Surrogate-model predictions for materials that may not exist (not simulated directly)

With ML-r2SCAN, we obtain for Er3Pd20Zn6 (Fm-3m) an interband contribution to ε_2 at 0.5 eV of 83.

Calculations on SnGa2 (P63/mmc) with ML-r2SCAN yield an interband contribution to ε_2 at 0.5 eV of 199.

Calculations on Mg5CoRh4 (P4/mmm) with ML-r2SCAN yield an interband contribution to ε_2 at 0.5 eV of 67.

Calculations on Ba3Zn5CuAu7 (P4mm) with ML-r2SCAN yield an interband contribution to ε_2 at 0.5 eV of 71.